Machine-learning estimates, not calculations

ML-predicted HSE06 predicts that a complex of a Mn atom occupying an Al site and substitutional Sc on the Al sublattice in w-AlN has a fixed-charge binding energy (q = +2) of 0.04 eV.